{"compound": "interface between Ce (111) and LaOCl (001)", "method": "ML-r2SCAN+rVV10 with HSE06 band edges", "electron barrier height [eV]": 0.89}
{"compound": "thallium(III) oxide fluoride", "space_group": "P4/nmm", "method": "ML-r²SCAN", "orientation-averaged linear expansion coefficient α(300 K) [×10⁻⁶ K⁻¹]": 16.1}
{"compound": "amorphous Ga0.74Sr0.26O1.37", "method": "ML-r²SCAN", "remark": "a learned potential made the glass", "energy of formation per atom [eV atom⁻¹]": -2.47}
{"compound": "RaBeF4", "space_group": "Pnma", "system": "(1 0 0) surface plane, from the bulk band edges", "method": "ML-r²SCAN", "E_vac − E_VBM [eV]": 7.90}